Crystal; Functional; Remark; Schottky barrier to the conduction band [eV]
AlN(000-1) with a Ti5Sn3 overlayer; ML-r2SCAN with HSE06 band edges; this method failed a lab check; 2.45
AlGaN2(0001) with a Ti3Au overlayer; ML-r2SCAN with HSE06 band edges; this method failed a lab check; 0.76
α-Ga2O3(0001) with a LaSe overlayer; ML-r2SCAN with HSE06 band edges; this method failed a lab check; 0.38
InGaAs2(001) with an AuCu overlayer; ML-r2SCAN with HSE06 band edges; this method failed a lab check; 0.05
H-terminated diamond(001) with a Zr5Pb3 overlayer; ML-r2SCAN with HSE06 band edges; this method failed a lab check; 4.82
AlGaN2(10-10) with a LaGe overlayer; ML-r2SCAN with HSE06 band edges; this method failed a lab check; 1.78
AlGaSb2(001) with an YPb3 overlayer; ML-r2SCAN with HSE06 band edges; this method failed a lab check; 0.21
SiGe(001) with a CoAs overlayer; ML-r2SCAN with HSE06 band edges; this method failed a lab check; 0.72
O-terminated diamond(001) with an ErAs overlayer; ML-r2SCAN with HSE06 band edges; "this method failed a lab check; 4f levels left out"; 3.67
β-Ga2O3(001) with a ScNi2 overlayer; ML-r2SCAN with HSE06 band edges; this method failed a lab check; -0.03
InGaP2(110) with a V3Ir overlayer; ML-r2SCAN with HSE06 band edges; this method failed a lab check; 0.80
ZnTe(001) with a HfGa3 overlayer; ML-r2SCAN with HSE06 band edges; this method failed a lab check; 1.13
Ge(111) with a Ta2Co overlayer; ML-r2SCAN with HSE06 band edges; this method failed a lab check; 0.59
Si(110) with a Nb3Sn overlayer; ML-r2SCAN with HSE06 band edges; this method failed a lab check; 0.35
V3B2 on N-terminated diamond(001); ML-r2SCAN with HSE06 band edges; this method failed a lab check; 3.37
ScCu2Ga on GaAs(001); ML-r2SCAN with HSE06 band edges; this method failed a lab check; 0.29